Within ML-r²SCAN+rVV10 with HSE06 band edges, monolayer ZrS2 on ZrSiTe (remark: this method failed a lab check) is found to have an Ec − EF at the interface of 0.29 eV.
Within an ML model of the study of a defect (r²SCAN, against HSE06's band edges, with one trapped carrier's self-interaction removed), a nickel atom occupying a cobalt lattice site (Ni_{Co}) in CoSn(SO₄)₂ (P1̄) (remark: further charges may be stable) is found to have a defect formation energy (DFE) with EF at the center of the band gap, under defect-favoring growth conditions of 0.44 eV.
BaLaAl₄V (P6/mmm) was studied in ML-DFT (r2SCAN), where its room-temperature resistivity equals 84 micro-ohm cm.
Sr₂Ni₂In (Immm) was studied in ML-DFT (r2SCAN), where its G equals 22.3 GPa.
Within ML-r²SCAN+rVV10, Cu₃GeO₅ (P2/m) is found to have a G of 46.3 GPa.
A mercury atom occupying a thallium lattice site (Hg_{Tl}) in Tl₂Se₃ (Cc) was studied in an ML model of the study of a defect (r²SCAN, against HSE06's band edges) (remark: further charges may be stable), where its defect formation energy (DFE) with EF at the center of the band gap, under defect-favoring growth conditions equals 0.43 eV.
Within ML-r²SCAN+U, ZnFeGaO4 (Imma) (at 300 K) is found to have an isotopically pure lattice thermal conductivity of 19.4 W/(m K).
A nitrogen atom occupying an arsenic lattice site (N_{As}) in Sr₂BeSbAs (I4₁22) was studied in ML-r²SCAN with HSE06 band edges (remark: further charges may be stable), where its (-1/0) level relative to the valence band maximum equals 1.04 eV.
Si₀.₈₁B₀.₁₄Sr₀.₀₅Ox glass was studied in ML-r²SCAN+rVV10 (remark: a learned potential made the glass), where its mass density ρm equals 2.30 g/cm^3.
Within ML-hybrid DFT (HSE06), a nickel atom occupying a nitrogen lattice site (Ni_{N}) in CdGeN₂ (I4̄2d) (remark: further charges may be stable) is found to have a (-1/0) level relative to the valence band maximum of 1.98 eV.
GaSb/In0.8125Al0.1875P on AlSb(001) was studied in ML-HSE06 + spin-orbit coupling (remark: this method failed a lab check), where its conduction-band edge of In₀.₈₁₂₅Al₀.₁₈₇₅P above that of GaSb equals -0.23 eV.
ZrGe₃O₈ (P3₁21) was studied in ML-hybrid DFT (HSE06), where its predicted band gap equals 6.02 eV.
orthorhombic ScAlN₂ (110) [wurtzite (10-10)]/cubic HoN (100) was studied in ML-r²SCAN+rVV10 with HSE06 band edges (remark: 4f levels left out), where its valence-band edge of ScAlN₂ above that of HoN equals -1.11 eV.
Ga₄Cu₂NiPt₂ (R3̄m) was studied in ML-DFT (r2SCAN), where its formation enthalpy equals -0.36 eV/atom.
Within ML-DFT (r2SCAN), a film of TaRu on InGaP₂ (001) is found to have a γ_int of 0.29 J m-2.
Tb₆TeAs₂P₂N (Cm) was studied in ML-r²SCAN+rVV10, where its incompressibility equals 90 GPa.